Output of a DFT surrogate for known or invented materials (not first-principles results)

Rb₂YUSe₂S₂ in Cmm2, no. 35 was studied in ML-r2SCAN+rVV10, where its hole mass equals 2.77 m_e.
Within ML-DFT-r2SCAN, Li5La2BrO9 in P-4m2 is found to have a hole mass of 2.60 m_e.